Surrogate-model predictions

Im-3m Nb(110) on Pm-3m TmIn3(100) by estimated r²SCAN+rVV10 → work of separation 2.99 J/m²
TmAu(100) with a Nb3Pt(100) overlayer by estimated r²SCAN+rVV10 → work of separation 3.77 J/m²
Pm-3m PrHg(110) on Fm-3m LaMg3(110) by estimated r²SCAN+rVV10 → work of separation 1.84 J/m²
rhombohedral MoS2(0001) with a Ti(0001) overlayer by estimated r²SCAN+rVV10 (remark: this method failed a lab check: work of separation) → work of separation 2.12 J/m²
MgCl2(0001) with an AuSn(0001) overlayer by estimated r²SCAN+rVV10 (remark: this method failed a lab check: work of separation) → work of separation 0.17 J/m²
P4/mmm CoPt(001) on P42/mnm IrO2(100) by estimated r²SCAN+rVV10 → work of separation 3.5 J/m²
Fd-3m YIr2(110) on Fm-3m Cu(100) by estimated r²SCAN+rVV10 → work of separation 3.7 J/m²
P-3m1 Nd2O2Se(0001) on P212121 BeO2H2(101) by estimated r²SCAN+rVV10 → work of separation 0.86 J/m²
LaZn(100) with an AlB2(0001) overlayer by estimated r²SCAN+rVV10 → work of separation 3.32 J/m²
Au(111) on SnO(001) (litharge structure) by estimated r²SCAN+rVV10 (remark: this method failed a lab check: a work of adhesion's change between two substrates) → work of separation 1.07 J/m²
film of AgMg(110) on B-terminated ZrB2(0001) by estimated r²SCAN+rVV10 (remark: this method has passed no lab check, and failed one on pairs that react) → work of separation 3.25 J/m²
CoPt(101) with a MoP(10-11) overlayer by estimated r²SCAN+rVV10 → work of separation 3.62 J/m²
WP2(010) with a CoPt(101) overlayer by estimated r²SCAN+rVV10 → work of separation 2.49 J/m²
Ni3Sn4(001) with a TaO2(100) overlayer by estimated r²SCAN+rVV10 → work of separation 0.78 J/m²
SrZn2P2(0001) with a SrIn2P2(0001) overlayer by estimated r²SCAN+rVV10 → work of separation 1.27 J/m²
BaZnF4(110) with a SrTiO3(110) overlayer by estimated r²SCAN+rVV10 → work of separation 1.21 J/m²